formula	space group	functional	result
Si4Sn12TeAu3S28	P-3m1, no. 164	ML-r2SCAN+rVV10	quasi-static Q_LSPR (−ε_1/ε_2) at 633 nm 0.00
Ca6IrSb2	Pmma, no. 51	ML-r2SCAN	mean-field estimate of the ordering temperature 52 K
YMn5P	P4/mmm, no. 123	ML-r2SCAN	interband part of Im ε(ω) at a photon energy of 3 eV 12.6
C12H11AlIS3O	P-1, no. 2	ML-r2SCAN+rVV10 shifted to the HSE06 gap	constringence 11.8